Surrogate-model predictions

C (Fd-3m), interstitial C next to interstitial Cr | estimated HSE06 | binding energy (positive if they attract) (C_i(0) + Cr_i(+2) → C_i–Cr_i(+2)): 3.54 eV
3C-SiC (F-43m), interstitial Cl next to interstitial Si | ML-HSE06 | binding energy (positive if they attract) (Fermi level at the conduction band's bottom): 1.69 eV
silicon, O–Ni defect pair (O(i)–Ni(i)) | ML-estimated HSE06 | binding energy (positive if they attract) (Ni_i(0) + O_i(0) → Ni_i–O_i(0)): 0.36 eV
germanium, Fe–S defect pair (Fe(i)–S(Ge)) | ML-predicted HSE06 | binding energy (positive if they attract) (between neutral defects): 0.87 eV
zinc selenide, N–C defect pair (N(Se)–C(Se)) | surrogate HSE06 | binding energy (positive if they attract) (Fermi level at mid-gap): -0.39 eV
HfZrO4 (Pc), Al on Hf's site next to Re on Zr's site, an ordered alloy | estimated HSE06 | binding energy (positive if they attract) (Al_Hf(-1) + Re_Zr(-4) → Al_Hf–Re_Zr(-5)): -0.27 eV
bixbyite indium oxide (Ia-3), Ti–S defect pair (Ti(In)–S(O)) | ML-estimated HSE06 | binding energy (positive if they attract) (S_O(+6) + Ti_In(+1) → S_O–Ti_In(+7)): -0.92 eV
gallium nitride, Sr–P defect pair (Sr(Ga)–P(N)) | surrogate HSE06 | binding energy (positive if they attract) (P_N(0) + Sr_Ga(-1) → P_N–Sr_Ga(-1)): -0.47 eV
h-boron nitride, Sb–Mo defect pair (Sb(B)–Mo(B)) | ML-estimated HSE06 | binding energy (positive if they attract) (Mo_B(+1) + Sb_B(0) → Mo_B–Sb_B(+1)): 0.81 eV
hexagonal La2O3 (P-3m1), As on La's site next to W on La's site | ML-HSE06 | binding energy (positive if they attract) (As_La(0) + W_La(+3) → As_La–W_La(+3)): 0.82 eV
wurtzite ZnO (P63mc), Ti on Zn's site next to interstitial C | ML-estimated HSE06 | binding energy (positive if they attract) (Ti_Zn(+2) + C_i(0) → Ti_Zn–C_i(+2)): 0.39 eV
m-zirconia, O–Mn defect pair (O(Zr)–Mn(Zr)) | ML-estimated HSE06 | binding energy (positive if they attract) (Mn_Zr(0) + O_Zr(+1) → Mn_Zr–O_Zr(+1)): 0.49 eV
sphalerite (zinc sulfide), N–C defect pair (N(S)–C(Zn)) | surrogate HSE06 | binding energy (positive if they attract) (Fermi level at the valence band's top): 1.69 eV
zinc-blende InP (F-43m), Na on In's site next to Si on In's site | ML-estimated HSE06 | binding energy (positive if they attract) (Na_In(-2) + Si_In(+1) → Na_In–Si_In(-1)): 0.72 eV
cubic Sc2O3 (Ia-3), Hf on Sc's site next to P on Sc's site | ML-HSE06 | binding energy (positive if they attract) (Hf_Sc(+1) + P_Sc(-2) → Hf_Sc–P_Sc(-1)): 0.95 eV
alpha-quartz silica, F–Fe defect pair (F(i)–Fe(Si)) | ML-HSE06 | binding energy (positive if they attract) (Fe_Si(-1) + F_i(-1) → Fe_Si–F_i(-2)): -0.86 eV
monoclinic hafnium oxide, Cu–C defect pair (Cu(i)–C(Hf)) | ML-predicted HSE06 | binding energy (positive if they attract) (C_Hf(-2) + Cu_i(-1) → C_Hf–Cu_i(-3)): 3.15 eV
aluminum nitride, Re–Ge defect pair (Re(Al)–Ge(Al)) | ML-HSE06 | binding energy (positive if they attract) (Ge_Al(+1) + Re_Al(-1) → Ge_Al–Re_Al(0)): 0.65 eV
zinc-blende Si0.5Ge0.5, Sc–Li defect pair (Sc(Si)–Li(Si)), alloy in an ordered configuration | ML-estimated HSE06 | binding energy (positive if they attract) (Li_Si(0) + Sc_Si(-1) + h⁺ → Li_Si–Sc_Si(0)): 0.25 eV
beta-gallium oxide, Na–Si defect pair (Na(i)–Si(Ga)) | ML-predicted HSE06 | binding energy (positive if they attract) (between neutral defects): -0.39 eV
α-Al2O3 (R-3c), N on O's site next to Ta on Al's site | estimated HSE06 | binding energy (positive if they attract) (N_O(0) + Ta_Al(+2) → N_O–Ta_Al(+2)): 0.17 eV
wurtzite beryllium oxide (P63mc), S–Cl defect pair (S(O)–Cl(O)) | ML-HSE06 | binding energy (positive if they attract) (Cl_O(-1) + S_O(0) → Cl_O–S_O(-1)): 0.91 eV
tungstenite (tungsten disulfide) (P63/mmc), O–Ag defect pair (O(S)–Ag(W)) | ML-HSE06 | binding energy (positive if they attract) (Ag_W(-3) + O_S(0) → Ag_W–O_S(-3)): 0.42 eV
magnesium oxide, N–Li defect pair (N(O)–Li(Mg)) | ML-HSE06 | binding energy (positive if they attract) (between neutral defects): 1.56 eV